formula & symmetry & theory & remark & result \\
\hline
MoSSe monolayer (S side down) contacted by Au(110) & - & ML-r²SCAN+rVV10 with HSE06 band edges & this method failed a lab check & electron barrier 0.38 eV \\
TiS$_3$ monolayer contacted by Sn(101) & - & ML-r²SCAN+rVV10 & - & unrelaxed work of separation 0.43 J/m² \\
Al host with B solute at T = 500 K & - & ML-r²SCAN & - & free energy of segregation to grain boundaries -0.84 eV \\
LaRu$_2$(100) on a RuSi(100) substrate & - & ML-r²SCAN+rVV10 with HSE06 band edges & this method failed a lab check & electron barrier 0.49 eV \\
amorphous Zn–Ge–In–O (25.6 at.% Zn, 12.4 at.% Ge, 4.7 at.% In and 57.4 at.% O) & - & ML-r²SCAN+rVV10 & a learned potential made the glass & formation energy -1.67 eV/atom \\
BiOBr monolayer contacted by PtTe & - & ML-r²SCAN+rVV10 with HSE06 band edges & this method failed a lab check & electron barrier -0.04 eV \\
amorphous B70Y17Si13 oxide & - & ML-r²SCAN+rVV10 & a learned potential made the glass & density 2.76 g/cm³ \\
Pt(100) on a SnS$_2$(0001) substrate & - & ML-r²SCAN+rVV10 with HSE06 band edges & this method failed a lab check & electron barrier 0.60 eV \\
ZrSi$_2$(001) covered by Cu(111) & - & ML-r²SCAN+rVV10 & this method failed a lab check & work of separation 2.92 J/m² \\
amorphous La–Zr–Si–O (26 at.% La, 7.2 at.% Zr, 4.5 at.% Si and 62.3 at.% O) & - & ML-r²SCAN+rVV10 & a learned potential made the glass & Young's modulus 87 GPa \\
In(101) on LiTaO3(10−10) (lithium niobate structure) & - & ML-r²SCAN+rVV10 with HSE06 band edges & - & electron barrier 1.00 eV \\
C$_{12}$Rb$_{15}$ClFN & P2$_1$ & ML-r²SCAN+rVV10 & - & mean electron mass 1.30 electron masses \\
BaCaLa$_2$O$_2$F$_6$ & Pmma & ML-r²SCAN, quasi-harmonic to first order & - & mean linear thermal expansion at 300 K by r2SCAN 17.4 10⁻⁶/K \\
BaB$_2$O$_4$ & P4$_2$/mmc & ML-r²SCAN & without LO-TO splitting & top optical phonon 1434 cm⁻¹ \\
amorphous Si60W40 oxide & - & ML-r²SCAN+rVV10 & a learned potential made the glass & formation energy -2.58 eV/atom \\
Hf$_5$Te$_4$(110) on an AgGaTe$_2$(110) substrate & - & ML-r²SCAN+rVV10 with HSE06 band edges & this method failed a lab check & electron barrier 0.46 eV \\
LiCe$_2$Br$_8$ & C2/m & ML-r²SCAN+rVV10 & - & plasma frequency 0.46 eV \\
NaAgSe$_2$ & Pnnm & ML-HSE06 & - & estimated band gap 1.05 eV \\
amorphous W72B21Si7 & - & ML-r²SCAN & a learned potential made the glass; the modulus is about 15% above a fully relaxed glass's & Young's modulus 260 GPa \\
Y3Ti3Se4S4 & P2/m & ML-r²SCAN, quasi-harmonic to first order & - & mean linear thermal expansion at 300 K by r2SCAN 11.1 10⁻⁶/K \\
AlAs/In0.375Ga0.625P on In0.3125Al0.6875P(001) & - & ML-HSE06 + spin-orbit coupling & this method failed a lab check & electron barrier from the first layer into the second 0.23 eV \\
Si$_3$GeS$_4$ & R3m & ML-r²SCAN+rVV10, quasi-harmonic to first order & - & mean linear thermal expansion at 300 K by r2SCAN 9.2 10⁻⁶/K \\
amorphous SiSe (atomic ratio Si:Se = 57:43) & - & ML-r²SCAN+rVV10 & a learned potential made the glass & formation energy -0.17 eV/atom \\
Tm$_6$FeP$_2$ & P-62m & ML-r²SCAN+rVV10 & - & bulk modulus 75 GPa \\